ML estimates.

With ML-hybrid DFT (HSE06), we obtain for a (001) slab of silver gallium disulfide (AgGaS<sub>2</sub>) (I-42d, No. 122) (from the bulk band edges) an E<sub>vac</sub> − E<sub>VBM</sub> of 6.77 eV. With ML-r2SCAN with HSE06's shift, we obtain for Si<sub>0.5</sub>Hf<sub>0.46</sub>Ti<sub>0.04</sub>O<sub>1.02</sub>N<sub>0.65</sub> glass (remark: a learned potential made the glass; this method failed a lab check) a predicted E<sub>g</sub> (Tauc) of 3.69 eV. Calculations on Ti incorporated on the Ta sublattice (TiTa) in cadmium metatantalate (CdTa<sub>2</sub>O<sub>6</sub>) (P4<sub>2</sub>/mnm, No. 136) with ML-r2SCAN with HSE06 band edges (remark: further charges may be stable) yield a transition level ε(0/1-) measured from the VBM of 0.66 eV. Calculations on HfO<sub>1.26</sub>N<sub>0.49</sub> glass with ML-r2SCAN+rVV10 (remark: a learned potential made the glass) yield an E<sub>form</sub> of -3.13 eV/atom. With ML-DFT (r2SCAN), we obtain for a crystalline HfTi/HfO<sub>2</sub> stack (remark: a learned potential made the glass) an unrelaxed W<sub>sep</sub> of 4.27 J m-2. Calculations on glassy Lu<sub>62</sub>Cu<sub>38</sub> with ML-DFT (r2SCAN) (remark: a learned potential made the glass) yield an E<sub>form</sub> of -0.17 eV/atom. Calculations on europic fluoride (EuF<sub>3</sub>) (P2<sub>1</sub>/m, No. 11) with ML-PBEsol+U (remark: without LO-TO splitting) yield an ω<sub>max</sub>(Γ) of 454 cm-1. Calculations on Y10Mg2Ga2Ag2PdPt2 (P4mm) with ML-DFT (r2SCAN) yield a rigidity modulus of 31.9 GPa. With ML-r2SCAN+rVV10, we obtain for the (110) surface of MnBe2CdTe4 (P41212) (from the bulk band edges) an E<sub>vac</sub> − E<sub>VBM</sub> of 5.37 eV. With ML-DFT (r2SCAN), we obtain for a neutral Al monovacancy (VAl) in Mn<sub>4</sub>Al<sub>4</sub>Si<sub>3</sub> (manganese aluminum silicide) (P4nc, No. 104) (under aluminum-rich conditions) an E<sub>f</sub> of 1.53 eV. Calculations on lithium chloride (LiCl) (P4<sub>2</sub>/mnm, No. 136) with ML-PBE0 yield a predicted E<sub>g</sub> of 8.06 eV. Calculations on Si<sub>0.56</sub>Y<sub>0.32</sub>Ti<sub>0.12</sub>O<sub>1.41</sub>N<sub>0.29</sub> glass with ML-DFT (r2SCAN) (remark: a learned potential made the glass) yield an E<sub>form</sub> of -2.89 eV/atom.